## Ti2NiAu [P21/m]
ML-r2SCAN results
ε″ (interband, 1.5 eV): 25.8